Machine-learning estimates, not calculations

P63/mmc Mg(10-10) on Pmmn Cu3Sn(001) was studied in ML-estimated r²SCAN+rVV10, where its work of separation (WoS) equals 1.69 J/m^2.
Pnma CoB(110) on Fm-3m Au(100) was studied in ML-estimated r²SCAN+rVV10, where its work of separation (WoS) equals 2.88 J/m^2.
Within ML-estimated r²SCAN+rVV10, tetragonal ZrO$_2$(100)/trigonal CaZn$_2$As$_2$(0001) is found to have a work of separation (WoS) of 1.19 J/m^2.
cubic MgAu(110)/hexagonal PtSn(10$\bar{1}$0) was studied in ML-estimated r²SCAN+rVV10, where its work of separation (WoS) equals 1.58 J/m^2.
cubic Ti$_3$InN(111)/rhombohedral Bi(0001) was studied in ML-estimated r²SCAN+rVV10, where its work of separation (WoS) equals 1.36 J/m^2.
Within ML-estimated r²SCAN+rVV10, cubic Th(100)/cubic Rb$_2$PbCl$_6$(110) (remark: this method failed a lab check: work of separation) is found to have a work of separation (WoS) of 2.83 J/m^2.
Pt(111) bonded to C40-structured TaSi$_2$(11$\bar{2}$1) was studied in ML-estimated r²SCAN+rVV10 (remark: this method has passed no lab check, and failed one on pairs that react), where its interfacial cleavage energy equals 4.84 J/m^2.
Within ML-estimated r²SCAN+rVV10, Nb(110) bonded to Fe2P-structured Pd$_2$Si(0001) (remark: this method has passed no lab check, and failed one on pairs that react) is found to have an interfacial cleavage energy of 3.76 J/m^2.